Output of a DFT surrogate:

crystal & space group & functional & result \\
\hline
C18H18OSi & P21 & ML-r²SCAN+rVV10 & hole mass 9.2 m_e \\
BiCuO3 & Pnma & ML-r²SCAN & hole mass 2.27 m_e \\
LiH$_{16}$C$_{9}$BrN$_{4}$O$_{3}$ & P2$_{1}$/c & ML-r²SCAN+rVV10 & hole mass 8.0 m_e \\
SrAl2RhSeO9 & P-1 & ML-r²SCAN & hole mass 5.9 m_e \\
N$_{2}$Na$_{2}$OTl$_{2}$ & P$\bar{1}$ & ML-r²SCAN+rVV10 & hole mass 1.21 m_e \\
GdO$_{8}$Sc$_{5}$ & P2$_{1}$/c & ML-r²SCAN+U & hole mass 4.6 m_e \\
C$_{3}$N$_{7}$O$_{3}$Tl & Pca2$_{1}$ & ML-r²SCAN & hole mass 9.2 m_e \\
LuPuO4 & C2/m & ML-r²SCAN & hole mass 2.68 m_e \\
C$_{5}$H$_{5}$O$_{2}$Sr$_{3}$ & P2$_{1}$/m & ML-r²SCAN+rVV10 & hole mass 2.98 m_e \\
Al$_{6}$Li$_{5}$P$_{8}$SbZn$_{2}$ & Pccn & ML-r²SCAN, without spin-orbit coupling, averaged at 300 K, over all directions & mean hole mass 0.56 mₑ \\
C$_{6}$H$_{4}$ClCu$_{2}$Si$_{5}$ & Cc & ML-r²SCAN+rVV10 & hole mass 3.8 m_e \\
CrGa$_{3}$O$_{6}$ & P2$_{1}$/m & ML-r²SCAN+U & hole mass 9.0 m_e \\
ordered In$_{0.5}$GaAl$_{0.5}$O$_{3}$ & C2/c & ML-r²SCAN, averaged at 300 K, over all directions & mean hole mass 2.56 mₑ \\
GaLu3N4 & Pmn21 & ML-r²SCAN & hole mass 1.03 m_e \\
H$_{18}$N$_{2}$Si$_{19}$ & P$\bar{1}$ & ML-r²SCAN+rVV10 & hole mass 1.74 m_e \\
BaNaO$_{4}$Pa & P2$_{1}$ & ML-r²SCAN & hole mass 2.41 m_e \\
C$_{4}$H$_{7}$O$_{2}$N & P2$_{1}$ & ML-r²SCAN+rVV10 & hole mass 6.2 m_e \\
ClS$_{2}$Ta & Cmcm & ML-r²SCAN+rVV10 & hole mass 0.71 m_e \\
Br$_{6}$Ga$_{2}$InY & R3 & ML-r²SCAN+rVV10 & hole mass 1.62 m_e \\
S$_{5}$Sr$_{6}$Te & C2/m & ML-r²SCAN & hole mass 0.87 m_e \\
MgZrI6 & P-31c & ML-r²SCAN+rVV10 & hole mass 1.49 m_e \\
Ba3In2N4 & R3m & ML-r²SCAN & hole mass 1.87 m_e \\
Li$_{2}$O$_{16}$P$_{4}$SbTa & P$\bar{1}$ & ML-r²SCAN & hole mass 9.8 m_e \\
Cl$_{6}$CoPb$_{2}$ & P$\bar{3}$1m & ML-r²SCAN+U+rVV10 & hole mass 1.91 m_e \\
barium zinc oxysulfide & Cmcm & ML-r²SCAN & hole mass 0.80 m_e \\
Ta$_{2}$H$_{13}$C$_{8}$NO$_{7}$ & Immm & ML-r²SCAN+rVV10 & hole mass 3.7 m_e \\
Li$_{3}$Na$_{3}$O$_{10}$ReTc & Pc & ML-r²SCAN & hole mass 11.4 m_e \\
Cl$_{20}$Cs$_{3}$MnZr$_{7}$ & R$\bar{3}$c & ML-r²SCAN+rVV10 & hole mass 6.6 m_e \\
Ca$_{3}$Nb$_{4}$O$_{21}$Ti$_{4}$ & C2/c & ML-r²SCAN & hole mass 5.0 m_e \\
Na3PS4 & I-43m & ML-r²SCAN, averaged at 300 K, over all directions & mean hole mass 1.33 mₑ \\
CaHg$_{2}$O$_{2}$ & C2/m & ML-r²SCAN & hole mass 1.01 m_e \\
ordered In$_{0.125}$Ga$_{0.875}$As & F$\bar{4}$3m & ML-HSE06 with spin-orbit coupling where it matters, averaged at 300 K, over all directions & mean hole mass in HSE06 0.39 mₑ \\